Formula, Theory, Remark, Modulus of elasticity [GPa]
"amorphous zirconium-tantalum-phosphorus (45 at.% Zr, 15 at.% Ta and 40 at.% P)", ML-r²SCAN, a learned potential made the glass; the modulus is about 15% above a fully relaxed glass's, 150
a-Zn25Ge16.7O58.3, ML-r2SCAN+rVV10, a learned potential made the glass, 80
"amorphous gallium-silicon-tellurium (24 at.% Ga, 19 at.% Si and 57 at.% Te)", ML-r2SCAN+rVV10, a learned potential made the glass, 27
amorphous Ag69Ga20Zn11 oxide, ML-r2SCAN+rVV10, a learned potential made the glass, 67
a-Si27Al4.2B3.5O65.4, ML-r2SCAN+rVV10, a learned potential made the glass, 65
"amorphous cobalt-zirconium-boron alloy (81 at.% Co, 10 at.% Zr and 9 at.% B)", ML-r²SCAN, a learned potential made the glass; the modulus is about 15% above a fully relaxed glass's, 149
"amorphous silver-germanium-antimony-tellurium (13 at.% Ag, 16 at.% Ge, 8 at.% Sb and 63 at.% Te)", ML-r2SCAN+rVV10, a learned potential made the glass, 27
amorphous Al34N28Y24Ga14 oxide, ML-r2SCAN+rVV10, a learned potential made the glass, 104